Neural-network predictions (not first-principles results):

ML-r²SCAN+rVV10 with HSE06 band edges predicts that monolayer InSe supported on Pt(111) (remark: this method failed a lab check) has a Schottky barrier height for electrons of 0.65 eV.
ML-r²SCAN+rVV10 with HSE06 band edges gives monolayer h-BN supported on NbC(100) (remark: this method failed a lab check) a Schottky barrier height for electrons of 2.13 eV.
ML-r²SCAN+rVV10 with HSE06 band edges predicts that monolayer PdSe$_{2}$ supported on CoSi$_{2}$(111) (remark: this method failed a lab check) has a Schottky barrier height for electrons of 1.02 eV.
ML-r²SCAN+rVV10 with HSE06 band edges predicts that monolayer WSSe (S side down) supported on Au(111) (remark: this method failed a lab check) has a Schottky barrier height for electrons of 0.62 eV.
ML-r²SCAN+rVV10 with HSE06 band edges gives monolayer GaS supported on TiN(100) (remark: this method failed a lab check) a Schottky barrier height for electrons of 0.23 eV.
ML-r²SCAN+rVV10 with HSE06 band edges predicts that monolayer GaTe supported on Co(10$\bar{1}$0) (remark: this method failed a lab check) has a Schottky barrier height for electrons of 0.61 eV.
ML-r²SCAN+rVV10 with HSE06 band edges gives monolayer WSi2N4 on Td-MoTe2 (remark: this method failed a lab check) a Schottky barrier height for electrons of 1.68 eV.
ML-r²SCAN+rVV10 with HSE06 band edges predicts that monolayer ZrS$_{2}$ supported on VS$_{2}$ (remark: this method failed a lab check) has a Schottky barrier height for electrons of 0.59 eV.